HoTe2O5Cl [P2/m] was studied in ML-DFT-r2SCAN, where its high-frequency dielectric constant ε_∞ (r2SCAN) equals 4.16. Within ML-DFT-r2SCAN, triclinic dinitrogen tetroxide (N₂O₄) [P1̄, #2] is found to have a high-frequency dielectric constant ε_∞ (r2SCAN) of 2.68. Ba3DyRu2O9 [P63/mmc] was studied in ML-r2SCAN and HSE06, where its clamped-ion dielectric permittivity ε(∞) equals 5.45. Within ML-DFT-HSE06, Mg2SbO2(PO4) [Cmcm] is found to have a clamped-ion dielectric permittivity ε(∞) of 3.12. tetragonal Ga₂Se₅ [I4/m, #87] was studied in ML-r2SCAN and r2SCAN+rVV10, where its clamped-ion dielectric permittivity ε(∞) equals 10.0. Within ML-DFT-r2SCAN, orthorhombic AlNd₃O₆ [Cmc2₁, #36] is found to have a high-frequency dielectric constant ε_∞ (r2SCAN) of 3.83. monoclinic AgBa₃Se₂O₉ [C2, #5] was studied in ML-DFT-HSE06, where its clamped-ion dielectric permittivity ε(∞) equals 4.05. CdZn3Te4 [Pm] was studied in ML-DFT-HSE06, where its clamped-ion dielectric permittivity ε(∞) equals 7.25. Within ML-DFT-HSE06, tetragonal Tb₂SiO₅ [P4₁22, #91] is found to have a clamped-ion dielectric permittivity ε(∞) of 3.33. Within ML-DFT-HSE06, NaTlSb2P4S12 [P-3m1] is found to have a clamped-ion dielectric permittivity ε(∞) of 6.04. ZnAt2(CN)4 [C2/c] was studied in ML-DFT-r2SCAN, where its clamped-ion dielectric permittivity ε(∞) equals 3.28. orthorhombic Hg₂Zn₄Mn₃Ge₃As₆P₆ [Fdd2, #43] was studied in ML-DFT-r2SCAN, where its high-frequency dielectric constant ε_∞ (r2SCAN) equals 16.1. Within ML-DFT-r2SCAN, PrBi2O4I [P4/mmm] is found to have a high-frequency dielectric constant ε_∞ (r2SCAN) of 6.10. Within ML-r2SCAN and r2SCAN+rVV10, cubic Sn₂CdTl₁₈Cl₂₄ [Fm3̄m, #225] is found to have a clamped-ion dielectric permittivity ε(∞) of 4.10. Within ML-DFT-r2SCAN, Ca2CeThP4 [P2/m] is found to have a high-frequency dielectric constant ε_∞ (r2SCAN) of 13.2. Within ML-HSE06, on the structure from r2SCAN+U, NiWO4 [Amm2] is found to have an ion-clamped dielectric constant from the HSE06 hybrid functional of 4.87. Within ML-r2SCAN and r2SCAN+rVV10, orthorhombic P₂SO₆ [P2₁2₁2, #18] is found to have a clamped-ion dielectric permittivity ε(∞) of 2.62. Within ML-DFT-r2SCAN, ZnF2 [Pbcn] is found to have a high-frequency dielectric constant ε_∞ (r2SCAN) of 2.46. Within ML-DFT-r2SCAN, monoclinic AsPS₄ [C2, #5] is found to have a high-frequency dielectric constant ε_∞ (r2SCAN) of 6.00. Within ML-DFT-r2SCAN, monoclinic potassium dichromate (K₂Cr₂O₇) [C2/c, #15] is found to have a clamped-ion dielectric permittivity ε(∞) of 2.82. Within ML-DFT-r2SCAN, tetragonal AuCuK₄O₄ [I4/mmm, #139] is found to have a clamped-ion dielectric permittivity ε(∞) of 3.34. monoclinic GaSr₂SbO₆ [P2₁/c, #14] was studied in ML-DFT-r2SCAN, where its clamped-ion dielectric permittivity ε(∞) equals 3.98. rhombohedral ScTa₃P₆O₂₄ [R3, #146] was studied in ML-DFT-HSE06, where its clamped-ion dielectric permittivity ε(∞) equals 2.90. CaSnF6 [Fmm2] was studied in ML-DFT-r2SCAN, where its clamped-ion dielectric permittivity ε(∞) equals 1.92.